BaPdF4 in I4/mcm, (100) surface, from the bulk band edges | ML-HSE06 | valence band maximum below the vacuum level 7.52 eV
monoclinic Mn$_3$Mg in C2/m, No. 12 | ML-HSE06 | estimated band-gap energy 0.00 eV
OsO$_2$/ZnO(000-1) Schottky contact | ML-r²SCAN with HSE06 band edges (remark: this method failed a lab check) | n-SBH 1.12 eV
orthorhombic Sc$_4$TeS$_2$ (130) in Cmcm, No. 63 | ML-r²SCAN+rVV10 | WF 3.11 eV
a-Si$_{23}$As$_{39}$Se$_{38}$ (at.%) | ML-r²SCAN+D3 (remark: a learned potential made the glass) | form. energy -0.14 eV/atom
CoGa electrode on amorphous ZrO$_2$ | ML-r²SCAN (remark: a learned potential made the glass) | unrelaxed interfacial separation energy per unit area 1.01 J/m2
a-Ge$_{26}$As$_{21}$Sb$_3$Te$_{50}$ (at.%) | ML-r²SCAN with HSE06's shift (remark: a learned potential made the glass; this method failed a lab check) | estimated Tauc-plot optical bandgap 0.59 eV
amorphous SiO2/HfO2 with an oxide layer of 50% Sr and 50% Y | ML-r²SCAN (remark: a learned potential made the glass; this method failed a lab check; the HfO2 is largely crystalline) | Vth change -0.839 V
tetragonal U$_2$CrSi$_{24}$Ni$_4$Pt$_8$ in I-4m2, No. 119 | ML-r²SCAN | bulk modulus B$_0$ 158 GPa
Pt7GaPd2 in I4/mmm | ML-r²SCAN | ΔH$_f$ -0.20 eV/atom
trigonal ordered Cs$_{1.5}$K$_{0.5}$FeF$_4$ in P3c1, No. 158 | ML-r²SCAN+U and HSE06 | high-frequency relative permittivity 2.23
NaCsFeCrO4 in Pmm2 | ML-r²SCAN+U | estimated band-gap energy 1.90 eV
orthorhombic Rh$_4$Zn$_3$Ga (401) in Pmmm, No. 47 | ML-r²SCAN+rVV10 | WF 4.79 eV
SrVSi2O6 in P2 | ML-r²SCAN+U | shear modulus 56 GPa
amorphous Mo65B29Al6 | ML-r²SCAN (remark: a learned potential made the glass) | density ρ 8.58 g/cm³
monoclinic Sr$_2$GaSiP in P2$_1$/m, No. 11, substitutional tin impurity at the gallium site | ML-r²SCAN+rVV10 with HSE06 band edges (remark: further charges may be stable) | (+/0) thermodynamic transition level above the valence band edge 0.37 eV
monoclinic Mg$_2$GeTe$_3$ in Cc, No. 9 | ML-r²SCAN | ΔH$_f$ -0.63 eV/atom
rhombohedral CuPS$_3$ in R-3, No. 148, substitutional antimony impurity at the phosphorus site | ML-r²SCAN with HSE06 band edges (remark: further charges may be stable) | (0/-) thermodynamic transition level above the valence band edge 1.30 eV
monolayer MoSe$_2$/RuO$_2$(110) interface | ML-r²SCAN+rVV10 with HSE06 band edges (remark: this method failed a lab check) | n-SBH 1.40 eV
Fe2S3O12 in P-1, (01-1) surface | ML-r²SCAN+U+rVV10 | valence band maximum below the vacuum level 8.51 eV
triclinic Ba$_4$Sr$_4$Ca$_3$Mg$_2$Zr$_3$O$_{24}$ in P-1, No. 2 | ML-r²SCAN+U | effective hole mass 3.6 m_0
Mn2Pt5Zn in P4/mmm | ML-PBEsol | bulk modulus B$_0$ 220 GPa
monoclinic C$_{14}$H$_{16}$BrNSe$_4$ in P2$_1$, No. 4 | ML-r²SCAN+rVV10 | effective hole mass 7.1 m_0
rhombohedral Zr$_3$O(0001)/tetragonal CuGaSe$_2$(101) stack | ML-r²SCAN+rVV10 (remark: this method failed a lab check) | W$_{sep}$ 2.73 J/m2